Estimated by a model fitted to DFT

formula & method & remark & interface separation energy [J/m^2] \\
\hline
film of NdZn(100) [Pm$\bar{3}$m] on Al$_2$O$_3$(100) [C2/m] & surrogate r²SCAN+rVV10 & this method failed a lab check: work of separation & 0.92 \\